Predictions of a model fitted to DFT for real and hypothetical materials:

When F at the O position in BaO<sub>9</sub>Si<sub>4</sub> (space group P-6c2, no. 188) (defect formation energy minimized over growth conditions) is calculated with ML-r2SCAN with HSE06 band edges (remark: further charges may be stable), the formation energy with Fermi level at valence band top (charge -1) is 7.06 eV.

When S on the Ag site in Ag<sub>2</sub>LiS<sub>4</sub>Sb (space group Pmn2<sub>1</sub>, no. 31) (defect formation energy minimized over growth conditions) is calculated with ML-r2SCAN+rVV10 with HSE06 band edges (remark: further charges may be stable), the formation energy with Fermi level at valence band top (charge -1) is 2.37 eV.

We ran ML-r2SCAN with HSE06 band edges on interstitial O in PtW2O8 (space group P213) (in the growth that favours it most) (remark: further charges may be stable) and found that its formation energy with Fermi level at valence band top (charge -1) is 4.56 eV.

We ran ML-r2SCAN+rVV10 with HSE06 band edges on Cl on O's site in Bi6TeO12 (space group R-3) (in the growth that favours it most) (remark: further charges may be stable) and found that its formation energy with Fermi level at valence band top (charge -1) is 5.03 eV.

When Ti at the Nb position in MoNb<sub>2</sub>O<sub>8</sub> (space group P1, no. 1) (defect formation energy minimized over growth conditions) is calculated with ML-r2SCAN with HSE06 band edges (remark: further charges may be stable), the formation energy with Fermi level at valence band top (charge -1) is 2.16 eV.

When In on Cd's site in CsCdBr3 (space group P63/mmc) (in the growth that favours it most) is calculated with ML-r2SCAN+rVV10 with HSE06 band edges (remark: further charges may be stable), the formation energy with Fermi level at valence band top (charge -1) is 3.52 eV.

When In at the Cd position in BeCdSe<sub>2</sub> (space group Pna2<sub>1</sub>, no. 33) (defect formation energy minimized over growth conditions) is calculated with ML-r2SCAN with HSE06 band edges (remark: further charges may be stable), the formation energy with Fermi level at valence band top (charge -1) is 3.61 eV.

We ran ML-r2SCAN with HSE06 band edges on a Na monovacancy in CdNa<sub>2</sub>S<sub>2</sub>Se<sub>2</sub>Sn (space group Fmm2, no. 42) (defect formation energy minimized over growth conditions) (remark: further charges may be stable) and found that its formation energy with Fermi level at valence band top (charge -1) is 1.80 eV.

We ran ML-r2SCAN+rVV10 with HSE06 band edges on vanadium at the Ge position in BeGe<sub>4</sub>Se<sub>5</sub> (space group I-4, no. 82) (defect formation energy minimized over growth conditions) (remark: further charges may be stable) and found that its formation energy with Fermi level at valence band top (charge -1) is 2.09 eV.

We ran ML-r2SCAN with HSE06 band edges on Fe on Mg's site in MgAl2C2 (space group P-3m1) (in the growth that favours it most) (remark: further charges may be stable) and found that its formation energy with Fermi level at valence band top (charge -1) is 3.66 eV.

We ran ML-r2SCAN with HSE06 band edges on Se at the O position in NASICON-type As<sub>3</sub>Hf<sub>2</sub>NaO<sub>12</sub> (defect formation energy minimized over growth conditions) (remark: further charges may be stable) and found that its formation energy with Fermi level at valence band top (charge -1) is 6.73 eV.

We ran ML-r2SCAN with HSE06 band edges on La at the Ca position in BaCa<sub>2</sub>Ge<sub>3</sub>O<sub>9</sub> (space group P-1, no. 2) (defect formation energy minimized over growth conditions) (remark: further charges may be stable) and found that its formation energy with Fermi level at valence band top (charge -1) is 5.80 eV.